# Approximate values from a learned model (not simulated directly)

[ML-r2SCAN meta-GGA] LiNiGaAl (space group P1): 450 nm reflectance = 50 %